Machine-learning estimates, not calculations

Compound, Theory, Remark, Ideal work of separation [J m⁻²]
Nb₄O₅(100) on a BaNiO₃(11-20) substrate, estimated r2SCAN+rVV10, this method failed a lab check: work of separation, 3.4
Pm-3m ScAl3(111) on P-6m2 WC(10-11), estimated r2SCAN+rVV10, -, 3.7
Fm-3m Li3Sb(111) on R-3m TlBiTe2(0001), estimated r2SCAN+rVV10, -, 0.7
Pmmn TaNi3(010) on I4/m Nb4N5(001), estimated r2SCAN+rVV10, -, 4.2
Pm-3m LuMg(111) on Cmcm ZrSi(010), estimated r2SCAN+rVV10, -, 2.2
Fm-3m La(111) on Pm-3m ErMg(110), estimated r2SCAN+rVV10, -, 1.8
Os(0001) on a Zr₅Al₃C(0001) substrate, estimated r2SCAN+rVV10, -, 4.8
P4/mmm MnGa(001) on I4/mmm Pt2Si(101), estimated r2SCAN+rVV10, -, 3.4